Estimates, from a fitted model

Columns: ML-estimated band-gap energy [eV]; ML-estimated formation enthalpy [eV per atom]; ML-estimated thermal conductivity [W/(m K)]
CaCd1.92Mn0.08P2: 1.51 -0.69 3.07
FeW0.9Mo0.1O4: 1.73 -1.99 2.86
Ba3Sc2Cu2S2O5: 3.00 -2.70 1.96
AgSe2: 0.94 -0.08 5.9
K3Na3Ta8P5O35: 4.22 -2.83 1.99
SClO2: 4.45 -0.97 2.25
As2O4.6Br0.4: 3.82 -1.31 4.17
Ag2In2SnS6: 1.71 -0.53 0.86
K0.96Cs0.04Cl: 8.36 -2.27 4.36
As3Os2: 0.77 -0.23 10.7
BaTb2S4: 2.77 -2.43 1.50
LiTmZnS3: 3.18 -1.70 2.11
Ge0.2Te0.6Bi0.8Se0.4: 0.25 -0.25 0.55
Si3Ni3P2O12: 4.46 -2.34 4.57
Cs0.25K0.75SbSe2: 1.57 -0.73 0.72
K2AgScI6: 2.47 -1.31 0.423